ML estimates for known or invented materials:

## (100) monoclinic Ba2Si3O8 surface in P2_1, from the bulk band edges
ML-HSE06 results
E_vac − E_VBM: 7.31 eV

## Ti2Pd9Sn in P4/mmm
ML-r2SCAN results
unscreened plasma frequency: 2.18 eV

## Pd2Si(10-10)/CaZn2As2(0001) stack
ML-r2SCAN+rVV10 with HSE06 band edges results
remark: this method failed a lab check
n-type Schottky barrier: 0.93 eV

## trigonal WAsS2 in P3
ML-r2SCANh results
predicted band gap E_g: 1.38 eV

## fcc Co(100)/GaP(110) stack
ML-r2SCAN+rVV10 with HSE06 band edges results
remark: this method failed a lab check
n-type Schottky barrier: 1.19 eV

## BaAg5(11-21)/Ba2Bi2O5(100) stack
ML-r2SCAN+rVV10 with HSE06 band edges results
remark: this method failed a lab check
n-type Schottky barrier: 0.33 eV

## film of InGaZnO4(11-20) on cubic GeTe(111)
ML-r2SCAN+rVV10 results
remark: this method failed a lab check
separation work: 0.83 J/m²

## TiN(100)/In2Ge2O7(111) stack
ML-r2SCAN+rVV10 with HSE06 band edges results
remark: this method failed a lab check
n-type Schottky barrier: 0.02 eV

## cubic Ag3TaS4 in P-43m, substitutional iridium impurity at the tantalum site
ML-HSE06 results
remark: further charges may be stable
donor level (+/0) above E_v: 0.18 eV

## Lu2ZnSe4 in Pnma
ML-r2SCAN and r2SCAN+rVV10 results
total (electronic + ionic) dielectric constant: 13.1

## tetragonal ScHf2Ir3 in P4/mmm
ML-r2SCAN results
modulus of rigidity: 58 GPa

## (001) monoclinic NSb3 surface in C2/m
ML-r2SCAN results
E_vac − E_F: 4.21 eV

## amorphous (Al0.74In0.26)2O3
ML-r2SCAN+rVV10 results
remark: a learned potential made the glass
mass density ρ_m: 4.25 g/cm3

## Ra2ScNpO6 in Fm-3m
ML-HSE06 results
optical dielectric constant: 4.30

## Si0.71875Ge0.28125/GaAs on Si0.21875Ge0.78125(001)
ML-HSE06 + spin-orbit coupling results
remark: this method failed a lab check
valence band step from GaAs to Si0.71875Ge0.28125: 0.03 eV

## Ag3Se2S in Immm, (105) surface
ML-r2SCAN results
E_vac − E_F: 5.35 eV

## tetragonal Cu2S in P4_32_12, substitutional chromium impurity at the copper site
ML-HSE06 results
remark: further charges may be stable
donor level (+/0) above E_v: 0.72 eV

## monoclinic CaCuAs2O7 in P2_1/c
ML-HSE06 results
predicted band gap E_g: 4.31 eV

## Li4H3Si3O12Br in P-43n, at 300 K
ML-r2SCAN results
isotopically pure lattice thermal conductivity: 3.5 W m⁻¹ K⁻¹

## orthorhombic TaIrZnIn in Pmmm
ML-r2SCAN results
modulus of rigidity: 61 GPa

## (110) orthorhombic SrTa2Si4O14 surface in Amm2
ML-r2SCAN results
surface formation energy: 1.34 J/m²

## Os(0001) deposited on YTaO4(010)
ML-r2SCAN+rVV10 results
remark: this method failed a lab check
ideal work of separation (W_sep): 0.91 J/m²

## orthorhombic La3Pr10AsW3O31 in Cmce
ML-r2SCAN results
modulus of rigidity: 62 GPa

## TiRu(110)/BiSI(001) (P4/nmm) stack
ML-r2SCAN+rVV10 with HSE06 band edges results
remark: this method failed a lab check
n-type Schottky barrier: -0.48 eV

## Zr2InN(0001)/Ag2GeS3(100) stack
ML-r2SCAN+rVV10 with HSE06 band edges results
remark: this method failed a lab check
n-type Schottky barrier: 0.55 eV

## (010) orthorhombic CuGa2Si2N5 surface in Pna2_1, from the bulk band edges
ML-r2SCAN results
E_vac − E_VBM: 5.06 eV

## ZrGe2 on ZnS(001)
ML-r2SCAN results
interfacial energy: -0.24 J/m²

## In0.0625Al0.75Ga0.1875As/In0.4375Ga0.5625As0.1875P0.8125 on GaAs(001)
ML-HSE06 + spin-orbit coupling results
remark: this method failed a lab check
conduction band step from In0.0625Al0.75Ga0.1875As to In0.4375Ga0.5625As0.1875P0.8125: -0.15 eV

## Sr2CuO2Br2 in I4/mmm
ML-r2SCAN+rVV10 results
remark: without LO-TO splitting
top zone-centre optical mode: 493 cm^-1

## orthorhombic SrSbF5 in Pbcm
ML-r2SCAN results
incompressibility: 41.9 GPa

## film of Cu3Al(100) on La2Zr2O7(110)
ML-r2SCAN+rVV10 results
remark: this method failed a lab check
separation work: 0.78 J/m²

## tetragonal CoLi3 in I4/mmm, neutral missing cobalt atom, Co-rich limit
ML-r2SCAN results
ΔE_f: 0.52 eV